Output of a DFT surrogate for known or invented materials (not simulated directly)

[ML-DFT-r2SCAN] AlCoN2 (Pna2_1): mean κ_lat at 300 K with no phonon–isotope scattering (r2SCAN phonon BTE) = 64 W m-1 K-1
[ML-DFT-r2SCAN] ordered K0.25Rb0.75PS3 (P1), temperature: 300: mean κ_lat at 300 K with no phonon–isotope scattering (r2SCAN phonon BTE) = 0.3 W m-1 K-1
[ML-DFT-r2SCAN] copper niobium selenide (Cu3NbSe4) (P-43m): mean κ_lat at 300 K with no phonon–isotope scattering (r2SCAN phonon BTE) = 5 W m-1 K-1
[ML-DFT-r2SCAN] Rb6Mo2WS12 (P-1), calculated at 300 K: isotopically pure lattice thermal conductivity = 0.4 W m-1 K-1
[ML-r2SCAN+rVV10] K5GeN3 (P2/m), calculated at 300 K: isotopically pure lattice thermal conductivity = 1.2 W m-1 K-1
[ML-DFT-r2SCAN] Mg6V11TcO36 (Cm), temperature: 300: mean κ_lat at 300 K with no phonon–isotope scattering (r2SCAN phonon BTE) = 2.6 W m-1 K-1
[ML-DFT-r2SCAN] ZrTi2O6 (P-31m): mean κ_lat at 300 K with no phonon–isotope scattering (r2SCAN phonon BTE) = 5 W m-1 K-1
[ML-r2SCAN+rVV10] Al4Zn8CuSb3S16 (P1), calculated at 300 K: isotopically pure lattice thermal conductivity = 5 W m-1 K-1
[ML-r2SCAN+U] Ga3Ir2Se5O15F5 (P-1), calculated at 300 K: isotopically pure lattice thermal conductivity = 3 W m-1 K-1
[ML-DFT-r2SCAN] Al3SbTe3Au2O18 (Cc): mean κ_lat at 300 K with no phonon–isotope scattering (r2SCAN phonon BTE) = 7 W m-1 K-1
[ML-DFT-r2SCAN] Mg11ZnO12 (P-3m1), temperature: 300: mean κ_lat at 300 K with no phonon–isotope scattering (r2SCAN phonon BTE) = 21 W m-1 K-1
[ML-DFT-r2SCAN] CaAl2As2 (P6_3/mmc), calculated at 300 K: isotopically pure lattice thermal conductivity = 13 W m-1 K-1
[ML-DFT-r2SCAN] Na2CaV4O12 (P4/nbm), at 300 K: isotopically pure lattice thermal conductivity = 1.9 W m-1 K-1
[ML-DFT-r2SCAN] Y(HSO4)3·H2O (P-1), calculated at 300 K: isotopically pure lattice thermal conductivity = 1.3 W m-1 K-1
[ML-r2SCAN+U] Ba4Nb2CrW3O18 (Pmm2), at 300 K: isotopically pure lattice thermal conductivity = 5 W m-1 K-1
[ML-DFT-r2SCAN] Tb2CuZr4O12 (P-1), calculated at 300 K: isotopically pure lattice thermal conductivity = 4 W m-1 K-1